# Approximate values from a learned model for known or invented materials (not simulated directly)

When AlInMn6 [Ibam, #72] is calculated with ML-r²SCAN, the maximum plasma frequency is 3.0 eV.
When Cu2Si7Ni4Ag2W62 [P21/m, #11] is calculated with ML-r²SCAN, the maximum plasma frequency is 3.9 eV.
We ran ML-r²SCAN on Os15Rh [P-6m2, #187] and found that its maximum plasma frequency is 7.7 eV.
We ran ML-r²SCAN on Au7Bi7Zn2Ca10Sr11 [Pmmm, #47] and found that its maximum plasma frequency is 2.4 eV.
When Y2ZnGaSi2Ni6Sn [Cm, #8] is calculated with ML-r²SCAN, the maximum plasma frequency is 4.9 eV.
We ran ML-r²SCAN on Al5Se [C2/m, #12] and found that its maximum plasma frequency is 8.0 eV.
When V3Ti3Ge5 [C2/m, #12] is calculated with ML-r²SCAN, the maximum plasma frequency is 2.3 eV.
We ran ML-r²SCAN on HgSn9Se18 [C2/m] and found that its maximum plasma frequency is 1.9 eV.
When AlMnRu3 [C2/c, #15] is calculated with ML-r²SCAN, the maximum plasma frequency is 3.0 eV.
We ran ML-r²SCAN on Rh2IrMo3V15Mn13 [I-4c2, #120] and found that its maximum plasma frequency is 2.9 eV.
We ran ML-r²SCAN on CdSr2BaPo6 [Imm2, #44] and found that its maximum plasma frequency is 4.5 eV.
We ran ML-r²SCAN on Ga3RhLa2 [P2/m, #10] and found that its maximum plasma frequency is 3.5 eV.
When As3Rh2Ir6 [P-1, #2] is calculated with ML-r²SCAN, the maximum plasma frequency is 3.2 eV.
When AlPt6Ga [P4/mmm] is calculated with ML-r²SCAN, the maximum plasma frequency is 4.7 eV.
When Mn2IrPd [I4/mmm] is calculated with ML-r²SCAN, the maximum plasma frequency is 4.0 eV.
We ran ML-r²SCAN+rVV10 on NiNb4Te3 [Cmmm, #65] and found that its maximum plasma frequency is 2.8 eV.
We ran ML-r²SCAN on Pt4Cu2Y3 [C2/m, #12] and found that its maximum plasma frequency is 4.1 eV.
We ran ML-r²SCAN on Zn9Cu3Zr [C2/m, #12] and found that its maximum plasma frequency is 5.0 eV.
We ran ML-r²SCAN on Co2CrTaSm3AsN5 [I-42m, #121] and found that its maximum plasma frequency is 2.1 eV.
When RuCo2Ni9 [P4/mmm] is calculated with ML-r²SCAN, the maximum plasma frequency is 5.2 eV.
We ran ML-r²SCAN+rVV10 on ZrPdCaSe3 [P21/m, #11] and found that its maximum plasma frequency is 0.8 eV.
When IrFe2Cr [P3m1, #156] is calculated with ML-r²SCAN, the maximum plasma frequency is 3.8 eV.
We ran ML-r²SCAN on Sc7W3 [Immm] and found that its maximum plasma frequency is 2.6 eV.
When Sc2Mn3Si4 [P42/nmc] is calculated with ML-r²SCAN, the maximum plasma frequency is 1.9 eV.
We ran ML-r²SCAN on Sr2NbAl3Ge6Sb6 [P4mm] and found that its maximum plasma frequency is 3.3 eV.
We ran ML-r²SCAN on ZnY8 [P-62m, #189] and found that its maximum plasma frequency is 2.1 eV.
We ran ML-r²SCAN on Pd2SnCoZn3Sc [C2/m, #12] and found that its maximum plasma frequency is 3.7 eV.
We ran ML-r²SCAN on Sc2PuCaS5 [Immm, #71] and found that its maximum plasma frequency is 1.2 eV.
We ran ML-r²SCAN on Pt7CuIn8Nb8Mg8 [P1, #1] and found that its maximum plasma frequency is 2.1 eV.
When KRb3Ge2Sb9 [P-3m1, #164] is calculated with ML-r²SCAN, the maximum plasma frequency is 2.3 eV.
When ZrPt6Se5 [Pm] is calculated with ML-r²SCAN, the maximum plasma frequency is 3.2 eV.
We ran ML-r²SCAN on HfCo2Pb6 [P4mm] and found that its maximum plasma frequency is 3.7 eV.